Estimated by a model fitted to DFT

{"compound": "alpha-quartz SiO2", "space_group": "P3221", "system": "P on O's site next to Zr on Si's site", "method": "ML-HSE06", "complex binding energy (P_O^{3+} + Zr_Si^{0} + h⁺ → (P_O–Zr_Si)^{4+}, energy released on pairing) [eV]": 3.37}
{"compound": "4H-SiC", "space_group": "P63mc", "system": "P on C's site next to interstitial Cl", "method": "ML-predicted HSE06", "complex binding energy (EF at midgap, energy released on pairing) [eV]": -0.52}
{"compound": "wurtzite aluminium nitride", "space_group": "P63mc", "system": "barium–silver complex (Ba_Al–Ag_Al)", "method": "ML-predicted HSE06", "complex binding energy (neutral pair from neutral constituents, energy released on pairing) [eV]": 0.94}
{"compound": "monoclinic hafnium dioxide", "space_group": "P21/c", "system": "nitrogen–yttrium complex (N_i–Y_Hf)", "method": "estimated HSE06", "complex binding energy (Y_Hf^{-} + N_i^{-} → (Y_Hf–N_i)^{2-}, energy released on pairing) [eV]": -0.04}
{"compound": "α-stannous oxide", "system": "chlorine–chlorine complex (Cl_i–Cl_i)", "method": "surrogate HSE06", "complex binding energy (neutral pair from neutral constituents, energy released on pairing) [eV]": 1.35}
{"compound": "wurtzite zinc(II) oxide", "system": "selenium–indium complex (Se_O–In_Zn)", "method": "ML-estimated HSE06", "complex binding energy (EF at the CBM, energy released on pairing) [eV]": -0.08}
{"compound": "diamond-cubic germanium", "system": "lithium–sulfur complex (Li_i–S_Ge)", "method": "ML-predicted HSE06", "complex binding energy (neutral pair from neutral constituents, energy released on pairing) [eV]": 0.61}
{"compound": "alpha-aluminium oxide", "space_group": "R-3c", "system": "vanadium interstitial neighboring molybdenum on the aluminum site", "method": "ML-predicted HSE06", "complex binding energy (Mo_Al^{+} + vanadium_i^{+} → (Mo_Al–vanadium_i)^{2+}, energy released on pairing) [eV]": 0.71}
{"compound": "cubic indium(III) phosphide", "space_group": "F-43m", "system": "fluorine–sulfur complex (F_i–S_P)", "method": "surrogate HSE06", "complex binding energy (S_P^{+} + F_i^{-} → (S_P–F_i)^{0}, energy released on pairing) [eV]": 0.49}
{"compound": "β-Si3N4", "space_group": "P63/m", "system": "O on N's site next to Sb on Si's site", "method": "surrogate HSE06", "complex binding energy (neutral pair from neutral constituents, energy released on pairing) [eV]": 3.66}
{"compound": "hafnium orthosilicate", "space_group": "I41/amd", "system": "zinc–aluminum complex (Zn_Si–Al_Hf)", "method": "estimated HSE06", "complex binding energy (Al_Hf^{0} + Zn_Si^{0} → (Al_Hf–Zn_Si)^{0}, energy released on pairing) [eV]": 1.13}
{"compound": "bixbyite indium sesquioxide", "system": "silicon–carbon complex (Si_O–C_In)", "method": "surrogate HSE06", "complex binding energy (C_In^{+} + Si_O^{2+} → (C_In–Si_O)^{3+}, energy released on pairing) [eV]": 2.75}
{"compound": "cuprite (dicopper oxide)", "system": "nitrogen–iron complex (N_i–Fe_Cu)", "method": "estimated HSE06", "complex binding energy (Fe_Cu^{+} + N_i^{0} → (Fe_Cu–N_i)^{+}, energy released on pairing) [eV]": 0.69}
{"compound": "diamond cubic elemental silicon", "system": "fluorine–cobalt complex (F_i–Co_i)", "method": "estimated HSE06", "complex binding energy (EF at midgap, energy released on pairing) [eV]": 0.48}
{"compound": "2H-tungsten(IV) selenide", "space_group": "P63/mmc", "system": "hydrogen–chromium complex (H_i–Cr_i)", "method": "ML-predicted HSE06", "complex binding energy (EF at midgap, energy released on pairing) [eV]": 0.21}
{"compound": "wurtzite gallium(III) nitride", "system": "cobalt–molybdenum complex (Co_i–Mo_Ga)", "method": "estimated HSE06", "complex binding energy (Mo_Ga^{0} + Co_i^{+} → (Mo_Ga–Co_i)^{+}, energy released on pairing) [eV]": 0.55}
{"compound": "ordered Hf0.5Zr0.5O2", "space_group": "Pc", "system": "lithium–hydrogen complex (Li_i–H_i), an ordered alloy", "method": "estimated HSE06", "complex binding energy (H_i^{+} + Li_i^{+} → (H_i–Li_i)^{2+}, energy released on pairing) [eV]": -0.09}
{"compound": "β-Ga2O3", "space_group": "C2/m", "system": "K on Ga's site next to Re on Ga's site", "method": "surrogate HSE06", "complex binding energy (EF at the CBM, energy released on pairing) [eV]": 0.35}
{"compound": "rutile titania", "system": "nitrogen–carbon complex (N_O–C_O)", "method": "estimated HSE06", "complex binding energy (C_O^{0} + N_O^{-} → (C_O–N_O)^{-}, energy released on pairing) [eV]": 0.72}
{"compound": "monoclinic zirconium oxide", "space_group": "P21/c", "system": "yttrium–beryllium complex (Y_Zr–Be_Zr)", "method": "ML-HSE06", "complex binding energy (Be_Zr^{0} + Y_Zr^{-} → (Be_Zr–Y_Zr)^{-}, energy released on pairing) [eV]": 0.93}
{"compound": "zincblende gallium(III) arsenide", "space_group": "F-43m", "system": "titanium–tellurium complex (Ti_Ga–Te_As)", "method": "estimated HSE06", "complex binding energy (Te_As^{+} + Ti_Ga^{0} → (Te_As–Ti_Ga)^{+}, energy released on pairing) [eV]": 0.15}
{"compound": "fluorite calcium difluoride", "system": "sulfur–oxygen complex (S_F–O_F)", "method": "ML-HSE06", "complex binding energy (O_F^{0} + S_F^{3+} → (O_F–S_F)^{3+}, energy released on pairing) [eV]": 2.22}
{"compound": "zircon (ZrSiO4)", "system": "rhenium–beryllium complex (Re_Si–Be_Zr)", "method": "ML-estimated HSE06", "complex binding energy (Be_Zr^{2-} + Re_Si^{0} → (Be_Zr–Re_Si)^{2-}, energy released on pairing) [eV]": 0.71}
{"compound": "rhombohedral perovskite lanthanum aluminum oxide", "system": "zinc–fluorine complex (Zn_La–F_O)", "method": "ML-HSE06", "complex binding energy (F_O^{+} + Zn_La^{+} → (F_O–Zn_La)^{2+}, energy released on pairing) [eV]": 0.19}
{"compound": "2H-tungsten disulphide", "space_group": "P63/mmc", "system": "tantalum–lithium complex (Ta_W–Li_W)", "method": "ML-predicted HSE06", "complex binding energy (Li_W^{0} + Ta_W^{-} → (Li_W–Ta_W)^{-}, energy released on pairing) [eV]": 0.32}
{"compound": "diamond (carbon)", "system": "sodium–magnesium complex (Na_i–Mg_C)", "method": "ML-HSE06", "complex binding energy (Mg_C^{0} + Na_i^{+} → (Mg_C–Na_i)^{+}, energy released on pairing) [eV]": 2.14}
{"compound": "zinc-blende ZnS", "space_group": "F-43m", "system": "P on S's site next to P on S's site", "method": "ML-predicted HSE06", "complex binding energy (neutral pair from neutral constituents, energy released on pairing) [eV]": 1.17}
{"compound": "h-boron nitride", "space_group": "P63/mmc", "system": "hydrogen–titanium complex (H_i–Ti_B)", "method": "ML-predicted HSE06", "complex binding energy (neutral pair from neutral constituents, energy released on pairing) [eV]": 3.4}
{"compound": "3C-gallium(III) phosphide", "system": "oxygen–fluorine complex (O_i–F_P)", "method": "ML-estimated HSE06", "complex binding energy (EF at the CBM, energy released on pairing) [eV]": 0.96}
{"compound": "tetragonal SrTiO3", "space_group": "I4/mcm", "system": "C on O's site next to interstitial Cu", "method": "estimated HSE06", "complex binding energy (C_O^{4+} + Cu_i^{+} → (C_O–Cu_i)^{5+}, energy released on pairing) [eV]": 0.29}
{"compound": "indium gallium zinc oxide", "space_group": "P2/m", "system": "zirconium–zinc complex (Zr_Zn–Zn_Ga), an ordered alloy", "method": "ML-estimated HSE06", "complex binding energy (Zn_Ga^{-} + Zr_Zn^{2+} → (Zn_Ga–Zr_Zn)^{+}, energy released on pairing) [eV]": 0.8}
{"compound": "sinoite (disilicon dinitride oxide)", "system": "iron–fluorine complex (Fe_Si–F_N)", "method": "ML-HSE06", "complex binding energy (neutral pair from neutral constituents, energy released on pairing) [eV]": 4.35}